Output of a DFT surrogate for real and hypothetical materials (not first-principles results):

ML-DFT (r2SCAN) predicts that melt-quenched amorphous Si0.7Y0.18Ta0.12O1.199N0.514 (remark: a learned potential made the glass) has a formation energy of -2.4 eV/atom.

ML-r2SCAN+D3 gives melt-quenched amorphous Si23Ge8Te69 (remark: a learned potential made the glass) a formation energy of 0.0 eV/atom.

ML-DFT (r2SCAN) gives melt-quenched amorphous Mg0.69Ga0.31O0.84N0.21 (remark: a learned potential made the glass) a formation energy of -2.2 eV/atom.

ML-r2SCAN+D3 predicts that melt-quenched amorphous Ge23Sb19Te35S23 (remark: a learned potential made the glass) has a formation energy of -0.1 eV/atom.

ML-DFT (r2SCAN) predicts that melt-quenched amorphous Ge0.55Mg0.45O0.909N0.428 (remark: a learned potential made the glass) has a formation energy of -1.9 eV/atom.

ML-r2SCAN+D3 gives amorphous Ge46Ga26S23Te5 (remark: a learned potential made the glass) a formation energy of -0.2 eV/atom.

ML-r2SCAN+D3 gives melt-quenched amorphous Sb20Ge21Si16Ga37Se6 (remark: a learned potential made the glass) a formation energy of -0.2 eV/atom.

ML-DFT (r2SCAN) gives melt-quenched amorphous 41.7MgO-19.4La2O3-19.4Sc2O3-19.4SiO2 (mol%) (remark: a learned potential made the glass) a formation energy of -3.3 eV/atom.

ML-r2SCAN+D3 predicts that amorphous Ge40Te45S15 (remark: a learned potential made the glass) has a formation energy of 0.0 eV/atom.

ML-DFT (r2SCAN) gives melt-quenched amorphous 49.7SiO2-23.5La2O3-10.7Ta2O5-16.1SrO (mol%) (remark: a learned potential made the glass) a formation energy of -3.3 eV/atom.

ML-r2SCAN+D3 predicts that melt-quenched amorphous Sb21Ge19Ga11S49 (remark: a learned potential made the glass) has a formation energy of -0.3 eV/atom.

ML-r2SCAN+D3 gives melt-quenched amorphous Ge25Si10S41Se24 (remark: a learned potential made the glass) a formation energy of -0.3 eV/atom.